- Rb2PbY2S6 (P-3), (0001) surface, from the bulk band edges: ML-HSE06 EA 1.62 eV